| crystal | space group | system | method | remark | result |
|---|---|---|---|---|---|
| Sr7Mn4O15 (strontium manganese oxide) | P21/c, monoclinic | (010)-oriented surface | ML-r2SCAN | - | specific surface energy 0.9 J/m^2 |
| amorphous Ge29Te35Se36 | - | - | ML-r2SCAN | a learned potential made the glass | static dielectric constant 15 |
| Sr3Ni gate electrode on amorphous alumina | - | - | ML-r2SCAN | a learned potential made the glass | unrelaxed Wad 2.3 J/m^2 |
| SrEr2Zn2InAsAu2 | P3 | - | ML-r2SCAN | - | modulus of rigidity (G) 34 GPa |
| Cu3Au(111) on NbC(001) (rock salt structure) | - | - | ML-r2SCAN+rVV10 | this method failed a lab check | work of interfacial separation per unit area 2.2 J/m^2 |
| NiMnO3H | Cmc21, orthorhombic | - | ML-r2SCAN+U | - | electron band mass 2.5 m_0 |
| Sc7V8SbO32 | C2 | - | ML-r2SCAN | - | formation energy from the elements -3.0 eV atom⁻¹ |
| Mg3Cu4 intermetallic | I4/mmm, tetragonal | (110)-oriented surface | ML-r2SCAN | - | specific surface energy 1.1 J/m^2 |